Machine-learning estimates, not calculations

| Compound | Symmetry | System | Theory | Result |
|---|---|---|---|---|
| beta-Ga2O3 | - | complex of a Li interstitial and a Ga-site vacancy | estimated HSE06 | binding energy Eb (V(Ga)^{3-} + Li(i)^{+} → (V(Ga)-Li(i))^{2-}, positive = bound) 2.84 eV |
| 3C-SiC | F-43m | complex of In incorporated on the C sublattice and Cl incorporated on the C sublattice | ML-estimated HSE06 | binding energy Eb (neutral pair from neutral constituents, positive = bound) 1.65 eV |
| ordered Hf0.5Zr0.5O2 | Pc | complex of a F interstitial and a Co interstitial, ordered alloy structure | surrogate HSE06 | binding energy Eb (Co(i)^{+} + F(i)^{-} → (Co(i)-F(i))^{0}, positive = bound) 0.45 eV |
| baddeleyite-type HfO2 | - | complex of a Fe interstitial and Ca incorporated on the Hf sublattice | ML-estimated HSE06 | binding energy Eb (Ca(Hf)^{2-} + Fe(i)^{+} → (Ca(Hf)-Fe(i))^{-}, positive = bound) 0.91 eV |